Estimates for ideal, clean interfaces

- PtCoO2(0001)/MgBe2N2(10-11): ML-estimated r2SCAN+rVV10 (remark: this method failed a lab check: work of separation) work of separation 3.09 J/m^2